Surrogate-model predictions (not simulated directly)

| Crystal | Functional | Remark | Result |
|---|---|---|---|
| amorphous Tb0.7Si0.3ON0.43/GaN insulator-semiconductor interface | ML-r²SCAN with hybrid band edges | a learned potential made the glass; this method failed a lab check; 4f levels left out | Ec(Tb0.7Si0.3O1N0.43) - Ec(GaN) 1.59 eV |
| amorphous Si0.9Sr0.1O1.9 on 4H-SiC | ML-r²SCAN with hybrid band edges | a learned potential made the glass; this method failed a lab check | Ec(Si0.9Sr0.1O1.9) - Ec(4H-SiC) 2.74 eV |
| amorphous Ti0.6Pr0.4O1.8 on GaN | ML-r²SCAN with hybrid band edges | a learned potential made the glass; this method failed a lab check; 4f levels left out | Ec(Ti0.6Pr0.4O1.8) - Ec(GaN) 1.13 eV |
| amorphous Ti0.6La0.4O1.1N0.47/4H-SiC insulator-semiconductor interface | ML-r²SCAN with hybrid band edges | a learned potential made the glass; this method failed a lab check | Ec(Ti0.6La0.4O1.1N0.47) - Ec(4H-SiC) -0.46 eV |
| amorphous Sc0.9Lu0.1O1.5/Ge insulator-semiconductor interface | ML-r²SCAN with hybrid band edges | a learned potential made the glass; this method failed a lab check | Ec(Sc0.9Lu0.1O1.5) - Ec(Ge) 2.68 eV |
| amorphous Ba0.7Nb0.3O1.45/GaN insulator-semiconductor interface | ML-r²SCAN with hybrid band edges | a learned potential made the glass; this method failed a lab check | Ec(Ba0.7Nb0.3O1.45) - Ec(GaN) 1.47 eV |
| amorphous Nb0.8Mg0.2O1.6N0.4/4H-SiC insulator-semiconductor interface | ML-r²SCAN with hybrid band edges | a learned potential made the glass; this method failed a lab check | Ec(Nb0.8Mg0.2O1.6N0.4) - Ec(4H-SiC) -0.60 eV |
| amorphous Al2Mg2O5/Si insulator-semiconductor interface | ML-r²SCAN with hybrid band edges | a learned potential made the glass; this method failed a lab check | Ec(Al2Mg2O5) - Ec(Si) 1.52 eV |
| amorphous Al0.8Si0.2O1.6/4H-SiC insulator-semiconductor interface | ML-r²SCAN with hybrid band edges | a learned potential made the glass; this method failed a lab check | Ec(Al0.8Si0.2O1.6) - Ec(4H-SiC) 1.30 eV |
| amorphous Sc0.9Tm0.1O1.29P0.14 on monolayer WSe2 | ML-r²SCAN with hybrid band edges | a learned potential made the glass; this method failed a lab check; 4f levels left out | Ec(Sc0.9Tm0.1O1.29P0.14) - Ec(WSe2) 2.19 eV |
| amorphous Sr2In2O5/4H-SiC insulator-semiconductor interface | ML-r²SCAN with hybrid band edges | a learned potential made the glass; this method failed a lab check | Ec(Sr2In2O5) - Ec(4H-SiC) -1.63 eV |
| amorphous Ta0.7Ge0.3O2.35 on GaN | ML-r²SCAN with hybrid band edges | a learned potential made the glass; this method failed a lab check | Ec(Ta0.7Ge0.3O2.35) - Ec(GaN) 1.46 eV |
| amorphous As2O5/InP insulator-semiconductor interface | ML-r²SCAN with hybrid band edges | a learned potential made the glass; this method failed a lab check | Ec(As2O5) - Ec(InP) 1.64 eV |
| amorphous Sm0.6Ca0.4O1.3/1L MoTe2 insulator-semiconductor interface | ML-r²SCAN with hybrid band edges | a learned potential made the glass; this method failed a lab check; 4f levels left out | Ec(Sm0.6Ca0.4O1.3) - Ec(MoTe2) 2.73 eV |
| amorphous Sc0.8Y0.2O1.5/GaN insulator-semiconductor interface | ML-r²SCAN with hybrid band edges | a learned potential made the glass; this method failed a lab check | Ec(Sc0.8Y0.2O1.5) - Ec(GaN) 1.63 eV |
| amorphous Si0.9Al0.1O1.95/1L WSe2 insulator-semiconductor interface | ML-r²SCAN with hybrid band edges | a learned potential made the glass; this method failed a lab check | Ec(Si0.9Al0.1O1.95) - Ec(WSe2) 2.22 eV |